Within ML-DFT-LDA, InNb₃Sc₄Zr₂O₇ in No. 5 is found to have a shear modulus G of 86 GPa.
amorphous Si₀.₇P₀.₃O₂.₁₅ on 1L WS₂ was studied in ML-r2SCAN with hybrid band edges (remark: a learned potential made the glass; this method failed a lab check), where its conduction-band offset (Si₀.₇P₀.₃O₂.₁₅ minus WS₂) equals 2.67 eV.
Al₂Ru in No. 70 was studied in ML-r2SCAN+rVV10, where its isotropic average of the lattice thermal conductivity tensor at 300 K without isotopic disorder (phonon Boltzmann equation, r2SCAN meta-GGA) equals 19.3 W/(m·K).
Within ML-HSE, interstitial H in Y₂O₅Tc in No. 2 (remark: further charges may be stable) is found to have a transition level ε(+1/0) measured from the VBM of 1.86 eV.
Mg2Rh2Ge3 in C2/m was studied in ML-r²SCAN, where its B0 equals 111 GPa.
The (101̄1) facet of PtY₂Si₃ in No. 191 was studied in ML-r²SCAN, where its specific surface energy equals 1.47 J m⁻².
Within ML-r2SCAN+rVV10, a neutral missing Nb atom in NbSe in No. 62 (Nb-rich conditions) is found to have a ΔEf of 0.11 eV.
Within ML-r2SCAN+rVV10, Pb(001) on LiYF4(101) (scheelite structure) (remark: this method failed a lab check) is found to have a work of separation W_sep of 0.24 J m⁻².
Within ML-r²SCAN, Ga₂₄RhGe₇ in No. 44 is found to have a B0 of 65 GPa.
Within ML-DD-RSH-CAM, Si at the Ga position in Ga₆Sr₅O₁₄ in No. 14 (remark: further charges may be stable) is found to have a transition level ε(+1/0) measured from the VBM of 6.55 eV.
the β-Al₀.₅Ga₁.₅O₃/β-Al₀.₇₅In₀.₅Ga₀.₇₅O₃ heterojunction, strained to β-Al₀.₇₅In₀.₅Ga₀.₇₅O₃ (2̄01) was studied in an ML model of a dielectric-dependent hybrid + SOC (remark: this method failed a lab check), where its conduction-band offset (β-Al₀.₇₅In₀.₅Ga₀.₇₅O₃ minus β-Al₀.₅Ga₁.₅O₃) equals 0.02 eV.
Within ML-r²SCAN, the (101) facet of Cu₃Er₂Si₅ in No. 72 is found to have an E_vac − EF of 4.24 eV.